# A fitted model's guesses for materials that may not exist (not simulated directly)

Crystal; Space group; Method; Predicted electronic band gap [eV]
orthorhombic Ca3Ru4Mg4; Immm; ML-r2SCAN meta-GGA; 0.0
monoclinic Ca2Mg(CO3)3; Pc; ML-r2SCANh; 6.7
tetragonal Ba6Mg4In5Te5; P4/mmm; ML-r2SCAN meta-GGA; 0.0
orthorhombic MgFeNiPt2; Pmmn; ML-r2SCAN meta-GGA; 0.0
trigonal Gd2Fe; P-3m1; ML-r2SCAN+rVV10; 0.0
orthorhombic La17Al13SiPt; Pnma; ML-r2SCAN meta-GGA; 0.0
orthorhombic AlPdGe; Pnma; ML-r2SCAN meta-GGA; 0.0
tetragonal CoNi5Ga4; P4/mmm; ML-r2SCAN meta-GGA; 0.0